Estimates, from a fitted model

# ML-estimated heat of formation [eV/atom]; ML-estimated Debye temperature θ_D [K]
La3MoO7 (space group P21/m): -3.3 387
BaRu: 0.14 132
Ga8N: -0.06 273
Gd2Ta3Si8: -0.61 411
CeSr2H2O5: -2.8 359
Bi10Se3: -0.14 141
CuAsO5.225S0.275H4: -1.1 353
LiB: -0.27 835